Surrogate-model predictions

## rutile germania, sodium–antimony complex (Na_{i}–Sb_{Ge})
surrogate HSE06 results
binding energy (isolated defects minus complex) for neutral defects: -0.16 eV

## corundum (aluminum oxide), zirconium–yttrium complex (Zr_{Al}–Y_{Al})
ML-HSE06 results
binding energy (isolated defects minus complex) for Y_{Al}^{0} + Zr_{Al}^{-} ⇌ (Y_{Al}-Zr_{Al})^{-}: 0.75 eV

## cassiterite (stannic oxide), vacancy–copper complex (V_{Sn}–Cu_{Sn})
ML-predicted HSE06 results
binding energy (isolated defects minus complex) for Cu_{Sn}^{2-} + V_{Sn}^{0} ⇌ (Cu_{Sn}-V_{Sn})^{2-}: 1.49 eV

## Si2N2O (Cmc21), Be on Si's site next to Ti on Si's site
ML-estimated HSE06 results
binding energy (isolated defects minus complex) for Be_{Si}^{+} + Ti_{Si}^{0} ⇌ (Be_{Si}-Ti_{Si})^{+}: 0.5 eV

## monoclinic HfO2 (P21/c), Ti on Hf's site next to interstitial H
surrogate HSE06 results
binding energy (isolated defects minus complex) for Ti_{Hf}^{2-} + H_{i}^{-} ⇌ (Ti_{Hf}-H_{i})^{3-}: -0.36 eV

## zinc-blende Si0.5Ge0.5, oxygen–arsenic complex (O_{i}–As_{Ge}), an ordered alloy
surrogate HSE06 results
binding energy (isolated defects minus complex) for EF at the CBM: 0.16 eV

## cadmium telluride (CdTe), tantalum–antimony complex (Ta_{Cd}–Sb_{Cd})
estimated HSE06 results
binding energy (isolated defects minus complex) for EF at the CBM: -0.16 eV

## gallium(III) phosphide (GaP), rhenium–iodine complex (Re_{Ga}–I_{P})
ML-HSE06 results
binding energy (isolated defects minus complex) for EF at the CBM: 0.92 eV

## germanium (Ge), fluorine–palladium complex (F_{i}–Pd_{Ge})
estimated HSE06 results
binding energy (isolated defects minus complex) for EF at the VBM: 0.49 eV

## 4H-silicon carbide, sulfur–magnesium complex (S_{C}–Mg_{Si})
estimated HSE06 results
binding energy (isolated defects minus complex) for EF at the VBM: 0.86 eV

## c-indium(III) oxide, beryllium–nitrogen complex (Be_{i}–N_{O})
ML-estimated HSE06 results
binding energy (isolated defects minus complex) for N_{O}^{2+} + Be_{i}^{2+} ⇌ (N_{O}-Be_{i})^{4+}: -1.1 eV

## monoclinic gallium(III) oxide, gallium–vacancy complex (Ga_{i}–V_{O})
ML-predicted HSE06 results
binding energy (isolated defects minus complex) for V_{O}^{0} + Ga_{i}^{+} + 2 e⁻ ⇌ (V_{O}-Ga_{i})^{-}: 1.13 eV

## ordered Hf0.5Zr0.5O2 (Pc), indium–fluorine complex (In_{Hf}–F_{O}), an ordered alloy
ML-predicted HSE06 results
binding energy (isolated defects minus complex) for F_{O}^{+} + In_{Hf}^{0} ⇌ (F_{O}-In_{Hf})^{+}: 0.23 eV

## gallium(III) nitride (GaN), nickel–silicon complex (Ni_{i}–Si_{N})
ML-estimated HSE06 results
binding energy (isolated defects minus complex) for Si_{N}^{-} + Ni_{i}^{0} ⇌ (Si_{N}-Ni_{i})^{-}: 0.58 eV

## cubic Sc2O3 (Ia-3), Al on Sc's site next to Ba on Sc's site
ML-estimated HSE06 results
binding energy (isolated defects minus complex) for EF at the CBM: 0.51 eV

## zircon (ZrSiO4), yttrium–fluorine complex (Y_{Si}–F_{O})
ML-HSE06 results
binding energy (isolated defects minus complex) for F_{O}^{+} + Y_{Si}^{-} ⇌ (F_{O}-Y_{Si})^{0}: 1.18 eV